Machine-learning estimates, not calculations

Pm-3m SrTl(100) on Pnma La2TiO5(100) by ML-estimated r2SCAN+rVV10 (remark: this method failed a lab check: work of separation) → work of interfacial separation 1.03 J m-2
A15 Nb<sub>3</sub>Te(110)/spinel magnesium scandium sulfide (110) by ML-estimated r2SCAN+rVV10 (remark: this method failed a lab check: work of separation) → work of interfacial separation 2.23 J m-2
orthorhombic BaAg<sub>2</sub>(011)/hexagonal Ti<sub>2</sub>InN(0001) by ML-estimated r2SCAN+rVV10 → work of interfacial separation 2.1 J m-2
orthorhombic Ba<sub>2</sub>ZnSb<sub>2</sub>(110)/rhombohedral RbSmSe<sub>2</sub>(10-14) by ML-estimated r2SCAN+rVV10 → work of interfacial separation 0.44 J m-2
P-31c Ti3O(10-10) on Cmc21 Si2N2O(110) by ML-estimated r2SCAN+rVV10 (remark: this method failed a lab check: work of separation) → work of interfacial separation 3.32 J m-2
cubic holmium monotelluride (100)/tetragonal manganese dioxide (100) by ML-estimated r2SCAN+rVV10 (remark: this method failed a lab check: work of separation) → work of interfacial separation 2.39 J m-2
orthorhombic platinum dioxide (110)/cubic argon(111) by ML-estimated r2SCAN+rVV10 → work of interfacial separation 0.18 J m-2
hexagonal samarium(0001)/hexagonal rhenium(10-11) by ML-estimated r2SCAN+rVV10 → work of interfacial separation 3.72 J m-2